Output of a DFT surrogate for possibly hypothetical materials.

ML-r2SCAN+rVV10 with HSE06 band edges predicts that trigonal MgBr$_{2}$(0001) with an orthorhombic ZrO$_{2}$(210) overlayer has a VBO (ZrO$_{2}$ − MgBr$_{2}$) of 0.81 eV.

ML-r2SCAN+rVV10 predicts that MnZn$_{2}$Ga$_{2}$P$_{4}$ (space group I$\bar{4}$2m, No. 121) has a predicted bandgap energy of 0.95 eV.